Crystal	Space group	System	Method	Remark	Result
film of hexagonal BN(0001) on LuPO4(110)	-	-	ML-r2SCAN+rVV10 with HSE06 band edges	-	valence band discontinuity ΔEv (positive if higher in BN) 2.47 eV
amorphous Sb34Zn30Se36	-	-	ML-r2SCAN with HSE06's shift	a learned potential made the glass; this method failed a lab check	predicted Tauc gap 0.85 eV
LiOsF6	R-3	-	ML-r²SCAN	-	effective mass of a hole (m*h) 14.5 mₑ
SrZrGe2O7	P21/c	-	ML-r2SCAN+rVV10	-	predicted energy band gap 4.55 eV
film of InGaN2(010) [wurtzite (10-10)] on NaTmS2(10-14), fit 2	-	-	ML-r2SCAN+rVV10 with HSE06 band edges	4f levels left out	valence band discontinuity ΔEv (positive if higher in InGaN2) 0.32 eV
Ca6Co3ScO12	C2	-	ML-r2SCAN+U	-	effective mass of a hole (m*h) 8.7 mₑ
Cs2GeCl6	Fm-3m	(331) surface plane	ML-r2SCAN+rVV10	-	specific surface energy 0.19 J/m2
Si channel with an amorphous CexSn1−xO2 (x = 0.8) dielectric	-	-	ML-r2SCAN with hybrid band edges	a learned potential made the glass; this method failed a lab check	conduction band discontinuity (Ce0.8Sn0.2O2 relative to Si) 0.46 eV
glassy K0.27Si0.25Te0.21Se0.27	-	-	ML-r2SCAN+rVV10	a learned potential made the glass	mass density (ρ) 3.64 g/cm³
GdGa23B8N32	P1	neutral N-site vacancy (V_N), μ_N at the N-rich limit	ML-r²SCAN	-	E_f 2.70 eV
Sc5AlC2	Immm	(121) surface plane	ML-r²SCAN	-	work function 3.23 eV
P63mc KSnAs(10-10) on F-43m InAs(110)	-	-	ML-r2SCAN+rVV10 with HSE06 band edges	-	valence band discontinuity ΔEv (positive if higher in KSnAs) 0.90 eV
CuTcF6	P21/c	-	ML-r²SCAN	-	effective mass of a hole (m*h) 5.8 mₑ
Al3Tl gate electrode on amorphous Al2O3	-	-	ML-r²SCAN	a learned potential made the glass	work per unit area to separate the interface without relaxation 1.15 J/m2
Lu2Te3	R-3m	-	ML-r2SCAN and r2SCAN+rVV10	-	low-frequency dielectric constant 15.4
Ho8Be3Cr7Mo4O44	Pna21	vacancy-mediated O self-diffusion, ion charge: -2, path: the easiest	ML-r2SCAN on a learned potential's paths	-	migration barrier 0.78 eV